Estimates for ideal, clean interfaces

- P63/mmc AuSn(0001) on P63/mcm Nb5N6(0001): ML-predicted r2SCAN+rVV10 ideal work of separation (W_sep) 1.97 J m-2